Estimates, from a fitted model

For each compound: ML-estimated enthalpy of formation [eV atom⁻¹]; ML-estimated atomic volume [Å³]; ML-estimated thermal conductivity [W/(m K)]
HfCu3: -0.17 14.08 37.4
TbZr₅: -0.06 24.5 13.7
Cs₃IO₅ (P4/ncc): -1.34 22.6 0.86
La₂MnN₃: -1.39 14.99 3.82
CBr: 0.10 21.3 2.70
AlDyH₄: -0.41 10.21 13.0
InZr₂: -0.39 22.3 14.9
AlCrO₃: -2.91 9.02 8.2
CeCl₆Cs₂K: -2.48 36.3 0.72
Ni12Rh: -0.02 11.17 92
BaO₄Pt₃: -1.19 14.37 5.3
GeSb2Se4: -0.29 25.6 0.74
CsAuCl4: -1.09 31.0 0.69
CdInSn₃Sr₂: -0.49 29.8 9.5
PrIrO3: -2.31 12.33 4.99
YCo2Cu3O7: -1.54 11.09 3.09
Ti₀.₈Cu₀.₂H₁.₅: -0.44 7.98 14.3
Mo1.86Pt0.14 (Pmma): -0.01 15.42 24.0
BrC₃O₂: -0.13 16.67 3.36
EuF₄Pd: -2.93 15.00 2.41
Ca₃MoSe₆: -1.39 26.5 1.07
In₂P: -0.19 24.3 16.0
Ge₀.₂Sn₀.₈Se₂: -0.40 28.5 1.44
Rb2Mo5O16: -2.04 14.83 1.91
Ge₂Si₅: -0.05 20.7 53
CoTe6Br3: -0.28 30.9 0.70
C₃K: 0.11 18.74 12.8
V2CrO8: -2.00 13.57 3.16
GdLaOS₂: -2.94 20.9 1.55
GeZr₂: -0.84 19.82 28.4
Al2Ir3S9: -0.75 17.32 9.6
K2LiLaCl6: -2.44 27.7 0.90